{"formula": "SnGeS2", "sg": "Pm", "case": "at 300 K", "xc": "ML-r2SCAN+rVV10", "volumetric heat capacity at constant volume [MJ/(m³ K)]": 1.70}
{"formula": "orthorhombic Al1 Cd1 O4 Sc1", "sg": "Imma", "case": "calculated at 300 K", "xc": "ML-DFT (r2SCAN)", "volumetric heat capacity at constant volume [MJ/(m³ K)]": 2.66}
{"formula": "CuRh2(As2O7)2", "sg": "P-1", "case": "at 300 K", "xc": "ML-DFT (r2SCAN)", "volumetric heat capacity at constant volume [MJ/(m³ K)]": 2.34}
{"formula": "monoclinic Ba2 O8 Pd3", "sg": "C2/m", "case": "calculated at 300 K", "xc": "ML-DFT (r2SCAN)", "volumetric heat capacity at constant volume [MJ/(m³ K)]": 2.10}
{"formula": "trigonal Cu1 S2 U1", "sg": "P3m1", "case": "calculated at 300 K", "xc": "ML-DFT (r2SCAN)", "volumetric heat capacity at constant volume [MJ/(m³ K)]": 1.87}
{"formula": "orthorhombic Ba6 Ga1 N5", "sg": "Amm2", "case": "calculated at 300 K", "xc": "ML-DFT (r2SCAN)", "volumetric heat capacity at constant volume [MJ/(m³ K)]": 1.58}
{"formula": "Li2SiS3", "sg": "Cmc21", "case": "at 300 K", "xc": "ML-r2SCAN+rVV10", "volumetric heat capacity at constant volume [MJ/(m³ K)]": 1.80}
{"formula": "trigonal Be1 Ni2 O3", "sg": "P-3m1", "case": "calculated at 300 K", "xc": "ML-r2SCAN+U", "volumetric heat capacity at constant volume [MJ/(m³ K)]": 3.53}
{"formula": "triclinic Li1 O9 P3 Sn1", "sg": "P-1", "case": "calculated at 300 K", "xc": "ML-DFT (r2SCAN)", "volumetric heat capacity at constant volume [MJ/(m³ K)]": 1.98}
{"formula": "cubic dysprosium ruthenate", "sg": "Fd-3m", "case": "calculated at 300 K", "xc": "ML-DFT (r2SCAN)", "volumetric heat capacity at constant volume [MJ/(m³ K)]": 2.71}
{"formula": "hexagonal Ca1 Cu1 Te1", "sg": "P63/mmc", "case": "calculated at 300 K", "xc": "ML-r2SCAN+rVV10", "volumetric heat capacity at constant volume [MJ/(m³ K)]": 1.66}
{"formula": "monoclinic Cr3 O5 Rb1", "sg": "C2/m", "case": "calculated at 300 K", "xc": "ML-DFT (r2SCAN)", "volumetric heat capacity at constant volume [MJ/(m³ K)]": 2.64}